ML-r²SCANh gives Li₄O(O₂) (space group Pnma) an electronic permittivity of 2.72.
ML-r²SCAN+U and HSE06 gives Ca2Mn5NbGa4O16 (space group P1) an electronic permittivity of 3.98.
ML-PBEsol+U predicts that Mg₃Ga₂Fe₂O₉ (space group P-1) has an electronic permittivity of 4.50.
ML-DFT-HSE06 gives LaZn3AlGe3O12 (space group R-3) an electronic permittivity of 3.77.
ML-DFT-r2SCAN predicts that KCdP (space group P63/mmc) has an electronic permittivity of 8.02.
ML-r²SCAN+U predicts that Y7V8AsO32 (space group I-4) has an electronic permittivity of 4.68.
ML-DFT-r2SCAN gives Ca₆Zn₃In₄Se₁₉ (space group P-6m2) an electronic permittivity by r2SCAN of 6.66.
ML-r²SCAN and r²SCAN+rVV10 predicts that HfIrSb (space group F-43m) has an electronic permittivity of 14.3.
ML-r²SCANh predicts that AcLa₂W₃N₉ (space group Pna2₁) has an electronic permittivity of 9.4.
ML-r²SCAN and r²SCAN+rVV10 predicts that MgMn5Se6 (space group C2/m) has an electronic permittivity of 8.2.
ML-DFT-HSE06 gives Rb₃CrF₆ (space group Fm-3m) an electronic permittivity of 2.06.
ML-DFT-r2SCAN gives BaAg₂Ge₃S₈ (space group C2/m) an electronic permittivity by r2SCAN of 5.74.
ML-DFT-HSE06 gives RbPb2Y5O10 (space group P21/m) an electronic permittivity of 3.96.
ML-DFT-r2SCAN predicts that Fe(OH)₂·H₂O (space group P31c) has an electronic permittivity of 3.01.
ML-r²SCAN+rVV10 and HSE06 predicts that NaCeS₂ (space group R-3m) has an electronic permittivity of 4.44.
ML-r²SCAN+U and HSE06 predicts that Mg₄V₃O₇ (space group I4/mmm) has an electronic permittivity of 3.91.
ML-DFT-r2SCAN gives Cs₂Ag₂Cu₂TaVTe₈ (space group P1) an electronic permittivity by r2SCAN of 7.01.
ML-DFT-r2SCAN predicts that CuCd₂YSe₄ (space group I-4) has an electronic permittivity by r2SCAN of 6.84.
ML-DFT-r2SCAN predicts that Ag₂Hg₂GeO₅ (space group C2) has an electronic permittivity by r2SCAN of 5.79.
ML-DFT-HSE06 predicts that GaP₃N₆ (space group P2₁) has an electronic permittivity of 4.16.
ML-r²SCAN and r²SCAN+rVV10 predicts that C₂₄H₃₀S₂Se₄ (space group P-1) has an electronic permittivity of 3.67.
ML-DFT-r2SCAN gives Ag2PS3 (space group P212121) an electronic permittivity by r2SCAN of 6.72.
ML-HSE06, on the structure from r²SCAN+rVV10 predicts that RbY₂AsTe₂ (space group P-3m1) has an electronic permittivity in HSE06 of 7.23.
ML-DFT-HSE06 gives Sr2MnAlS5 (space group Pm) an electronic permittivity of 5.53.
ML-PBE0 predicts that Sr₂ZrGeO₆ (space group Pm) has an electronic permittivity of 3.87.
ML-DFT-HSE06 predicts that NaMg(SO₄)F (space group C2/c) has an electronic permittivity of 2.23.
ML-DFT-r2SCAN predicts that NaCaZn₂(BO₃)₂F (space group Cc) has an electronic permittivity of 2.77.
ML-DFT-r2SCAN gives GeSe (space group Pnma) an electronic permittivity by r2SCAN of 12.5.
ML-DFT-HSE06 predicts that SrGeTe₂ (space group Pm) has an electronic permittivity of 10.5.
ML-DFT-r2SCAN gives Ba₁₈MgTi₆Si₂O₃₆ (space group Fmmm) an electronic permittivity of 4.33.
ML-DFT-r2SCAN gives V4Sb2Pd2Pb4O21 (space group P21/c) an electronic permittivity by r2SCAN of 5.37.
ML-DFT-HSE06 gives Be₃₅ReO₃₆ (space group Cm) an electronic permittivity of 3.10.